Ta$_2$Sr$_3$O$_8$ [C2/c], (301)-oriented surface; an ML model of the study of adsorption in HSE06 (starting from r2SCAN's structures); E$_{ads}$(H) from HSE06 1.18 eV
SnPt$_2$Y$_6$ [Cmcm]; ML-DFT-r2SCAN; Drude plasma energy ħΩ_p 1.83 eV
S impurity in Au at T = 600 K; ML-DFT-r2SCAN; Gibbs free energy of grain boundary segregation -0.67 eV
GaZnMn$_2$ [P4/mmm]; ML-r2SCAN+rVV10; estimated electronic band gap 0.00 eV